Neural-network predictions for possibly hypothetical materials:

ML-HSE06 run on cubic indium samarium phosphide In7SmP8 [F-43m], Cr_In center (remark: further charges may be stable; 4f levels left out) finished: (+1/0) donor level above the valence band = 0.19 eV
ML-HSE06 run on triclinic C13H18N2O6 [P-1], Fe_H center (remark: further charges may be stable) finished: (+1/0) donor level above the valence band = 1.83 eV